Within ML-HSE06, a (01-12)-oriented surface of Y3BO3N2 (R3m, rhombohedral) (from the bulk band edges) is found to have an ionization energy of 4.9 eV. Within ML-r2SCAN, a (311)-oriented surface of SrSn(VO4)2 (C2/c, monoclinic) (from the bulk band edges) is found to have an ionization energy of 8.2 eV. Within ML-HSE06, a (0001)-oriented surface of Cs2Cu3O4 (R-3m, rhombohedral) (from the bulk band edges) is found to have an ionization energy of 2.6 eV. A (010)-oriented surface of Li3GaP2 (Ibam, orthorhombic) (from the bulk band edges) was studied in ML-HSE06, where its ionization energy equals 4.1 eV. A (100)-oriented surface of CuGe2O5 (P-1, triclinic) (from the bulk band edges) was studied in ML-HSE06, where its ionization energy equals 8.5 eV. Within ML-HSE06, the (001) surface of Sc7Ga(AsO4)8 (P-4m2) (from the bulk band edges) is found to have an ionization energy of 8.8 eV. The (010) surface of Lu2Mo3O12 (Pbcn) (from the bulk band edges) was studied in ML-HSE06, where its ionization energy equals 10.6 eV. A (0001)-oriented surface of CdI2-type cobalt(II) bromide (from the bulk band edges) was studied in ML-r²SCAN+U+rVV10, where its ionization energy equals 7.1 eV. A (10-1)-oriented surface of La2YInO6 (P21/c, monoclinic) (from the bulk band edges) was studied in ML-HSE06, where its ionization energy equals 6.4 eV. A (001)-oriented surface of Sr3Al2S6 (C2/c, monoclinic) (from the bulk band edges) was studied in ML-r²SCAN+rVV10, where its ionization energy equals 5.5 eV. A (112)-oriented surface of Cs3TiMoP2S10 (C2, monoclinic) (from the bulk band edges) was studied in ML-r²SCAN+rVV10, where its ionization energy equals 4.9 eV. A (110)-oriented surface of Rb2PtTeO5 (Cmcm, orthorhombic) (from the bulk band edges) was studied in ML-r2SCAN, where its ionization energy equals 3.4 eV. A (101)-oriented surface of Rb2Mg8Ge31As18 (Imm2, orthorhombic) (from the bulk band edges) was studied in ML-r2SCAN, where its ionization energy equals 4.4 eV. Within ML-HSE06, a (10-17)-oriented surface of Zn2SeS (R-3m, rhombohedral) (from the bulk band edges) is found to have an ionization energy of 6.0 eV. Within ML-r²SCAN+rVV10, a (101)-oriented surface of Ag2BeGeS4 (I-4, tetragonal) (from the bulk band edges) is found to have an ionization energy of 6.0 eV. A (001)-oriented surface of LiH2AsO4·H2O (P21/m, monoclinic) (from the bulk band edges) was studied in ML-HSE06, where its ionization energy equals 8.8 eV. Within ML-r²SCAN+U, the (110) surface of V2CrSn4AsO16 (Pmn21) (from the bulk band edges) is found to have an ionization energy of 7.4 eV. A (11-1)-oriented surface of Ba6Lu4Nb15O46F7 (P21/c, monoclinic) (from the bulk band edges) was studied in ML-r2SCAN, where its ionization energy equals 7.0 eV. A (011)-oriented surface of KCN4HO5 (P-1, triclinic) (from the bulk band edges) was studied in ML-r2SCAN, where its ionization energy equals 6.9 eV. Within ML-HSE06, a (010)-oriented surface of La2O3 (lanthanum oxide) (Pccn, orthorhombic) (from the bulk band edges) is found to have an ionization energy of 4.9 eV. Within ML-r²SCAN+rVV10, a (0001)-oriented surface of SrHfS3 (strontium hafnium sulfide) (R-3, rhombohedral) (from the bulk band edges) is found to have an ionization energy of 3.9 eV. A (101)-oriented surface of LiZn2AlSe4 (I-42m, tetragonal) (from the bulk band edges) was studied in ML-r2SCAN, where its ionization energy equals 6.1 eV. Within ML-HSE06, the (010) surface of MgHgSe2 (Cm) (from the bulk band edges) is found to have an ionization energy of 6.3 eV. A (011)-oriented surface of NbZn2OsF12 (P-1, triclinic) (from the bulk band edges) was studied in ML-r2SCAN, where its ionization energy equals 7.0 eV. A (001)-oriented surface of Ba4Sb2O (I4/mmm, tetragonal) (from the bulk band edges) was studied in ML-r²SCAN+rVV10, where its ionization energy equals 3.5 eV. The (31-3) surface of Nd5Ru2O12 (C2/m) (from the bulk band edges) was studied in ML-r2SCAN (remark: 4f levels left out), where its ionization energy equals 5.2 eV. Within ML-r2SCAN, a (102)-oriented surface of Ga3V5O12 (I212121, orthorhombic) (from the bulk band edges) is found to have an ionization energy of 4.8 eV. Within ML-r2SCAN, a (010)-oriented surface of CuFeO2 (cuprous ferrite) (Pna21, orthorhombic) (from the bulk band edges) is found to have an ionization energy of 5.3 eV. Within ML-r2SCAN, a (0001)-oriented surface of LiCaAs (P-62m, hexagonal) (from the bulk band edges) is found to have an ionization energy of 2.3 eV. A (11-20)-oriented surface of Li3SrCuTe3 (R3m, rhombohedral) (from the bulk band edges) was studied in ML-r²SCAN+rVV10, where its ionization energy equals 4.3 eV. A (311)-oriented surface of ZnAl2O4 (zinc aluminate) (Fd-3m, cubic) (from the bulk band edges) was studied in ML-r2SCAN, where its ionization energy equals 6.9 eV. A (112)-oriented surface of Li2Ti2CoIrSi2 (P-4m2, tetragonal) (from the bulk band edges) was studied in ML-HSE06, where its ionization energy equals 3.9 eV.